Estimates for ideal, clean interfaces

formula	theory	remark	W_sep [J/m^2]
calcium (111) coating on palladium monosilicide (111)	surrogate r2SCAN+rVV10	this method has passed no lab check, and failed one on pairs that react	2.4